{"compound": "SrLa2Zn6", "space_group": "P6/mmm", "system": "(10-10) surface", "method": "ML-DFT-r2SCAN", "surface energy σ [J m-2]": 1.0}